ML-r²SCAN+rVV10 on a learned potential's paths predicts that Ir migration by the vacancy mechanism in RbIrCdH6 (space group P312) (charge: 2, path: the easiest) has a migration barrier of 2.06 eV. ML-HSE06 on a learned potential's paths gives Sb diffusion via vacancies in Cs<sub>2</sub>SbAs<sub>2</sub> (space group Fmmm) (ion charge: 2, path: the easiest) a migration barrier of 0.74 eV. ML-r²SCAN on a learned potential's paths gives O migration by the vacancy mechanism in TiTh3O8 (space group Immm) (charge: -2, path: the easiest) a migration barrier of 0.59 eV. ML-HSE06 on a learned potential's paths predicts that O diffusion via vacancies in bismuth vanadium tetraoxide (BiVO<sub>4</sub>) (space group C2) (ion charge: 2, path: the easiest) has a migration barrier of 0.50 eV. ML-r²SCAN on a learned potential's paths gives vanadium diffusion via vacancies in Ru<sub>5</sub>VGd<sub>2</sub>Ca<sub>24</sub>O<sub>39</sub> (space group P-31c) (ion charge: 2, path: the easiest) a migration barrier of 2.70 eV. ML-r²SCAN on a learned potential's paths predicts that N diffusion via vacancies in InTi<sub>2</sub>N MAX phase (path: the easiest) has a migration barrier of 3.31 eV. ML-HSE06 on a learned potential's paths gives O migration by the vacancy mechanism in Y2OS2 (space group P4/nmm) (charge: -2, path: the easiest) a migration barrier of 1.16 eV. ML-r²SCAN on a learned potential's paths predicts that Re diffusion via vacancies in Re<sub>2</sub>C (space group P-31m) (path: the easiest) has a migration barrier of 2.77 eV.